Approximate values: calculated results with some random noise added.

Based on approximate r2SCAN with HSE06 band edges, the EF − Ev at the interface for 4H-SiC (000-1) contacted by YH2 (remark: this method failed its lab check) is estimated at about 1.67 eV.
For diffusion of niobium-site manganese via niobium vacancies in Nb (columbium), the migration barrier for 3D percolation at the approximate r2SCAN level of theory is 1.03 eV.
The approximate HSE06 functional places the E_seg (relative to bulk GaN) for Be substituting for Al or Ga at the AlN/GaN(0001) interface (2.85×10¹⁴ cm⁻²) at -0.02 eV.
For C on O's site next to C on O's site in monoclinic ZrO2 (P21/c) (remark: C_O–C_O(+6) may not be converged; a level of C_O–C_O may be missing), we find the approximate r2SCAN metastable (+7/+6) charge transition level above the VBM to be -0.98 eV.
The approximate HSE06 result for the (+5/+3) charge transition level above the VBM of a substitutional tungsten impurity at the indium site neighboring a substitutional carbon impurity at the oxygen site in cubic diindium trioxide (remark: C_O–W_In(+5) has rearranged away from the named sites; the host may rearrange around C_O–W_In(+5); C_O–W_In(+5) may not be converged; a level of C_O–W_In may be missing) is about 1.21 eV.
Within the approximate r2SCAN approximation, the (+3/+1) charge transition level above the VBM for an oxygen vacancy defect neighboring a substitutional yttrium impurity at the tin site in α-tin(II) oxide (remark: Y_Sn–v_O(+3) has rearranged away from the named sites; Y_Sn–v_O(+1) has rearranged away from the named sites) takes the value -0.16 eV.
Based on approximate r2SCAN, the E_seg (relative to bulk Si0.75Ge0.25) for Pb incorporated on Ge or Si sites at the boundary between the Si0.75Ge0.25 layer and the underlying Si(001) (0.84×10¹⁴ cm⁻²) (remark: the alloy is an ordered stand-in) is estimated at 0.07 eV.
Using approximate r2SCAN, we find that the complex binding energy (positive = bound) for (Si_La-Y_La)^-1 from Si_La^-1 + Y_La^0 for Si on La's site next to Y on La's site in hexagonal La2O3 (P-3m1) (remark: Si_La–Y_La(-1) has rearranged away from the named sites; the host may rearrange around Si_La–Y_La(-1)) is 0.02 eV.
